* TiAs [I41md]: ML-r2SCAN orientation-averaged linear expansion coefficient α(300 K) 9 10⁻⁶/K
* rhombohedral VCrN₂ [R-3m]: ML-r2SCAN, quasi-harmonic to first order mean linear thermal expansion coefficient at 300 K from r2SCAN 6 10⁻⁶/K
* orthorhombic Ge₃RuO₈ [P2₁2₁2₁]: ML-r2SCAN orientation-averaged linear expansion coefficient α(300 K) 5 10⁻⁶/K
* monoclinic CoLuC [P2₁/c]: ML-r2SCAN orientation-averaged linear expansion coefficient α(300 K) 6 10⁻⁶/K
* rhombohedral Cu₂In₇AlSiO₁₆ [R-3m]: ML-r2SCAN orientation-averaged linear expansion coefficient α(300 K) 7 10⁻⁶/K
* monoclinic Bi₄Sr₇ [C2/m]: ML-r2SCAN, quasi-harmonic to first order mean linear thermal expansion coefficient at 300 K from r2SCAN 18 10⁻⁶/K
* TlCr3Se5 [C2/m]: ML-r2SCAN orientation-averaged linear expansion coefficient α(300 K) 14 10⁻⁶/K
* orthorhombic Ca₉Si₉Ni₃Pd₂Au₂ [Fddd]: ML-r2SCAN orientation-averaged linear expansion coefficient α(300 K) 13 10⁻⁶/K
* Ta8Ti [I4/mmm]: ML-r2SCAN+rVV10, quasi-harmonic to first order mean linear thermal expansion coefficient at 300 K from r2SCAN 6 10⁻⁶/K
* rhombohedral RuY₆O₁₂ [R-3]: ML-r2SCAN, quasi-harmonic to first order mean linear thermal expansion coefficient at 300 K from r2SCAN 9 10⁻⁶/K
* orthorhombic Hg₂SiO₄ [Pmn2₁]: ML-r2SCAN, quasi-harmonic to first order mean linear thermal expansion coefficient at 300 K from r2SCAN 8 10⁻⁶/K
* cubic Ru₈Tm₆Sc [Fm-3m]: ML-r2SCAN, quasi-harmonic to first order mean linear thermal expansion coefficient at 300 K from r2SCAN 8 10⁻⁶/K
* hexagonal ordered GaTe₀.₅Se₀.₅ [P6₃mc]: ML-r2SCAN orientation-averaged linear expansion coefficient α(300 K) 11 10⁻⁶/K
* orthorhombic Mn₅MgO₆ [Imma]: ML-r2SCAN, quasi-harmonic to first order mean linear thermal expansion coefficient at 300 K from r2SCAN 11 10⁻⁶/K
* orthorhombic Ti₄YAs₆ [Cmcm]: ML-r2SCAN, quasi-harmonic to first order mean linear thermal expansion coefficient at 300 K from r2SCAN 11 10⁻⁶/K
* orthorhombic W₄Ta₂Zr₃N₉ [Pma2]: ML-r2SCAN, quasi-harmonic to first order mean linear thermal expansion coefficient at 300 K from r2SCAN 5 10⁻⁶/K